Machine-learning estimates, not calculations

Fd-3m Si(110) on Fdd2 Au2O3(010); ML-r2SCAN+rVV10; work per unit area to separate the interface into two free surfaces: 4.4 J m-2
FeAl$_3$Si$_2$(100)/TbTe(100); ML-r2SCAN+rVV10; work per unit area to separate the interface into two free surfaces: 1.1 J m-2
RuAl(110) on an AlF$_3$(10$\bar{1}$0) (rhombohedral trifluoride structure) substrate; ML-r2SCAN+rVV10 (remark: this method failed a lab check: a work of adhesion's change between two substrates); reversible work per unit area to separate the interface into two free surfaces: 1 J m-2
Im-3m W(110) on C2/c Y2MoO6(110); ML-r2SCAN+rVV10 (remark: this method failed a lab check: work of separation); work per unit area to separate the interface into two free surfaces: 2.1 J m-2
HgIn(01$\bar{1}$2)/ZrSi$_2$(001); ML-r2SCAN+rVV10; work per unit area to separate the interface into two free surfaces: 1.5 J m-2
Li(110) on a ZrC(001) (rock salt structure) substrate; ML-r2SCAN+rVV10 (remark: this method has passed no lab check, and failed one on pairs that react); reversible work per unit area to separate the interface into two free surfaces: 1.6 J m-2
LaRh$_2$(110)/LaCuO$_3$(11$\bar{2}$0); ML-r2SCAN+rVV10; work per unit area to separate the interface into two free surfaces: 4.1 J m-2
TmIn$_3$(110)/LaTaO$_4$(100); ML-r2SCAN+rVV10 (remark: this method failed a lab check: work of separation); work per unit area to separate the interface into two free surfaces: 1.1 J m-2
RhSi(100)/MgCu$_2$(100); ML-r2SCAN+rVV10; work per unit area to separate the interface into two free surfaces: 3.4 J m-2
HfSi$_2$(010)/ZnTiO$_3$(0001); ML-r2SCAN+rVV10 (remark: this method failed a lab check: work of separation); work per unit area to separate the interface into two free surfaces: 1.8 J m-2
P-3m1 HfTe2(0001) on Pm-3m PaIr3(100); ML-r2SCAN+rVV10; work per unit area to separate the interface into two free surfaces: 1.4 J m-2
P4/mmm BaNb4O6(100) on C2/m Pt3Si(10-1); ML-r2SCAN+rVV10; work per unit area to separate the interface into two free surfaces: 3.1 J m-2